Surrogate-model predictions

Q: What does ML-estimated HSE06 give for a complex of C at an interstitial site and Nb substituting for Hf at nearest-neighbour separation in monoclinic HfO2 (remark: shallow levels aren't counted)?
A: The position of the +1/-1 level above the VBM is 3.17 eV.

Task: estimate the estimated HSE06 result for the first-neighbour pair formed by substitutional N on the C site and the K_i defect in 4H-SiC (remark: shallow levels aren't counted).
Answer: ε(+2/0) above the valence band maximum 2.68 eV